Machine-learning estimates, not calculations

1. sinoite (disilicon dinitride oxide), Mn_{i}–Cr_{i} complex: ML-predicted HSE06 complex binding energy (positive means attraction) for (Cr_{i}-Mn_{i})[2+] formed from Cr_{i}[1+] + Mn_{i}[1+] -0.05 eV
2. wurtzite beryllium oxide, C_{i}–F_{O} complex: ML-estimated HSE06 complex binding energy (positive means attraction) for (F_{O}-C_{i})[5+] formed from F_{O}[1+] + C_{i}[4+] -2.67 eV
3. cubic scandium oxide (space group Ia-3), Ni_{i}–Be_{Sc} complex: ML-HSE06 complex binding energy (positive means attraction) for (Be_{Sc}-Ni_{i})[1-] formed from Be_{Sc}[1-] + Ni_{i}[0] 1.06 eV
4. germanium-I, F_{i}–Sn_{Ge} complex: ML-predicted HSE06 complex binding energy (positive means attraction) for (Sn_{Ge}-F_{i})[1-] formed from Sn_{Ge}[0] + F_{i}[1-] -0.01 eV